Values estimated by a neural network:

LiSi8As3 (P21/m) | ML-r2SCAN with spin–orbit coupling | VB spin-splitting coefficient α 0.0000 eV Å
SnH2Te (Pnna) | ML-r2SCAN with spin–orbit coupling | VB spin-splitting coefficient α 0.0000 eV Å
In2AsTe4 (P4/nnc) | ML-r2SCAN with spin–orbit coupling | VB spin-splitting coefficient α 0.0000 eV Å
CsBaF3 (Pm-3m) | ML-r2SCAN with spin–orbit coupling | VB spin-splitting coefficient α 0.0000 eV Å